Approximate values from a learned model for possibly hypothetical materials.

At the ML-r²SCAN level, Pt4Ni3Hf (space group I4/mmm, #139) shows an absorption of a small sphere in water (700 to 1350 nm) of 4.11 μm²/μm³.
According to ML-r²SCAN, InAu5Ba6 (space group Immm, #71) has an absorption of a small sphere in water (700 to 1350 nm) of 9.4 μm²/μm³.
At the ML-r²SCAN level, SnHfScC (space group P63mc, #186) shows an absorption of a small sphere in water (700 to 1350 nm) of 5.17 μm²/μm³.
According to ML-r²SCAN, PdNiScSi (space group F-43m, #216) has an absorption of a small sphere in water (700 to 1350 nm) of 7.64 μm²/μm³.
At the ML-r²SCAN level, SrLa2Au6 (space group P6/mmm) shows an absorption of a small sphere in water (700 to 1350 nm) of 7.16 μm²/μm³.
At the ML-r²SCAN level, Zn5Rh2La (space group Immm, #71) shows an absorption of a small sphere in water (700 to 1350 nm) of 3.73 μm²/μm³.
According to ML-r²SCAN, Ca2Zn3Bi (space group R-3m) has an absorption of a small sphere in water (700 to 1350 nm) of 4.59 μm²/μm³.
At the ML-r²SCAN level, La4SbSc3Se8 (space group R-3m, #166) shows an absorption of a small sphere in water (700 to 1350 nm) of 25.8 μm²/μm³.
According to ML-r²SCAN, Mg2Rh4Zn3 (space group C2/m) has an absorption of a small sphere in water (700 to 1350 nm) of 4.80 μm²/μm³.
At the ML-r²SCAN level, Ti8MnCo4Ru (space group R-3m) shows an absorption of a small sphere in water (700 to 1350 nm) of 3.68 μm²/μm³.
At the ML-r²SCAN level, Ca2LaAgBa2In3 (space group Amm2) shows an absorption of a small sphere in water (700 to 1350 nm) of 6.38 μm²/μm³.
At the ML-r²SCAN level, MgZr4C2Se (space group P-6m2, #187) shows an absorption of a small sphere in water (700 to 1350 nm) of 7.32 μm²/μm³.
At the ML-r²SCAN level, La2Pt9Al16 (space group Immm) shows an absorption of a small sphere in water (700 to 1350 nm) of 5.40 μm²/μm³.
At the ML-r²SCAN level, Bi3Ni12V (space group P4/mmm, #123) shows an absorption of a small sphere in water (700 to 1350 nm) of 3.39 μm²/μm³.
At the ML-r²SCAN level, Zn2Pt8Hf (space group C2/m, #12) shows an absorption of a small sphere in water (700 to 1350 nm) of 3.92 μm²/μm³.
According to ML-r²SCAN, AuRu3Ni4Na2 (space group Amm2, #38) has an absorption of a small sphere in water (700 to 1350 nm) of 3.62 μm²/μm³.
At the ML-r²SCAN level, Ga2Zr5Sb (space group I4/mcm, #140) shows an absorption of a small sphere in water (700 to 1350 nm) of 6.67 μm²/μm³.
At the ML-r²SCAN level, Al2Pt3 (space group R-3m, #166) shows an absorption of a small sphere in water (700 to 1350 nm) of 4.94 μm²/μm³.
According to ML-r²SCAN+rVV10, BaLa5Sb6 (space group C2/m) has an absorption of a small sphere in water (700 to 1350 nm) of 7.91 μm²/μm³.
According to ML-r²SCAN, Ga2RhCa (space group Cmcm, #63) has an absorption of a small sphere in water (700 to 1350 nm) of 4.94 μm²/μm³.
At the ML-r²SCAN level, Au2RhSr5 (space group Pbam, #55) shows an absorption of a small sphere in water (700 to 1350 nm) of 7.49 μm²/μm³.
According to ML-r²SCAN, TaTiGe (space group Fddd, #70) has an absorption of a small sphere in water (700 to 1350 nm) of 4.71 μm²/μm³.
At the ML-r²SCAN level, Rh5TiY2Si2 (space group P4/mbm, #127) shows an absorption of a small sphere in water (700 to 1350 nm) of 5.36 μm²/μm³.
According to ML-r²SCAN, GaCu5Sb4 (space group I4, #79) has an absorption of a small sphere in water (700 to 1350 nm) of 3.00 μm²/μm³.